{"formula": "BaNi9Zn3", "sg": "C2/m", "xc": "ML-DFT-r2SCAN", "predicted Eg [eV]": 0.00}
{"formula": "Pt3Sb/a-SiO2", "xc": "ML-DFT-r2SCAN", "remark": "a learned potential made the glass", "work of separation with slabs frozen at the interface geometry [J m-2]": 0.04}
{"formula": "gallium selenate", "sg": "P21/c", "case": "(001) facet, from the bulk band edges", "xc": "ML-r2SCAN+U", "IP [eV]": 9.34}
{"formula": "amorphous Si14Se86", "xc": "ML-r2SCAN+D3", "remark": "a learned potential made the glass", "per-atom formation energy [eV/atom]": -0.11}
{"formula": "Mg3CdO4", "sg": "Cm", "xc": "ML-DFT-r2SCAN", "modulus of rigidity [GPa]": 38.4}
{"formula": "Pb4Sn2NbLiSe", "sg": "F-43m", "case": "(100) facet", "xc": "ML-RPBE", "adsorption energy of atomic hydrogen at the GGA-RPBE level [eV]": 0.16}
{"formula": "film of a-Mg0.7Hf0.3O1.3 on 4H-SiC", "xc": "ML-r2SCAN with hybrid band edges", "remark": "a learned potential made the glass; this method failed a lab check", "conduction-band offset ΔEc (barrier for electrons) [eV]": 0.35}
{"formula": "Mn2Ge6S7", "sg": "Cm", "xc": "ML-r2SCAN+rVV10", "remark": "without LO-TO splitting", "highest Γ-point phonon frequency [1/cm]": 348}
{"formula": "AuAsF6", "sg": "P-1", "case": "(-112) facet", "xc": "ML-DFT-r2SCAN", "surface energy γ [J m-2]": 0.13}
{"formula": "Td-MoTe2 contact to InSe monolayer", "xc": "ML-r2SCAN+rVV10 with HSE06 band edges", "remark": "this method failed a lab check", "electron injection barrier [eV]": 0.73}
{"formula": "amorphous 85.1SiO2·14.9Ga2O3", "xc": "ML-r2SCAN+rVV10", "remark": "a learned potential made the glass", "ρ [g cm⁻³]": 2.71}
{"formula": "V7Ti6", "sg": "R-3m", "case": "(0001) facet", "xc": "ML-DFT-r2SCAN", "work function φ [eV]": 3.60}
{"formula": "tribasic copper chloride", "sg": "P21/c", "xc": "ML-r2SCAN+rVV10", "compression modulus [GPa]": 55}
{"formula": "Y (0001) contact to BiOI monolayer", "xc": "ML-r2SCAN+rVV10 with HSE06 band edges", "remark": "this method failed a lab check", "electron injection barrier [eV]": -0.76}
{"formula": "Th3Zr2Sb5Pd3", "sg": "P-4m2", "xc": "ML-DFT-HSE06", "predicted Eg [eV]": 0.00}
{"formula": "VAl2NbMg2Ca2O12", "sg": "P21/c", "case": "(11-1) facet", "xc": "ML-DFT-r2SCAN", "surface energy γ [J m-2]": 1.26}
{"formula": "Ti2NbP", "sg": "Cmcm", "xc": "ML-DFT-r2SCAN", "formation energy from the elements [eV/atom]": -0.87}
{"formula": "monolayer PdSe2 on PtTe", "xc": "ML-r2SCAN+rVV10 with HSE06 band edges", "remark": "this method failed a lab check", "electron injection barrier [eV]": 1.10}
{"formula": "Si (110) with a HfNi2Si2 overlayer", "xc": "ML-r2SCAN with HSE06 band edges", "remark": "this method failed a lab check", "electron injection barrier [eV]": 0.51}
{"formula": "Ga7Ag2La3", "sg": "R-3m", "xc": "ML-DFT-r2SCAN", "formation energy from the elements [eV/atom]": -0.55}
{"formula": "NbAlNa2O5", "sg": "Cc", "xc": "ML-DFT-HSE06", "ε_inf": 3.33}
{"formula": "Au3NiSr", "sg": "I4mm", "xc": "ML-DFT-PBEsol", "modulus of rigidity [GPa]": 26.3}
{"formula": "AgCeCl6", "sg": "P21/c", "xc": "ML-r2SCAN+U+rVV10", "mh [m0]": 5.8}
{"formula": "CsAsSe2", "sg": "Pbca", "case": "Br atom occupying a Se lattice site", "xc": "ML-r2SCAN+rVV10 with HSE06 band edges", "remark": "further charges may be stable", "acceptor ionization energy (0/−) [eV]": 1.18}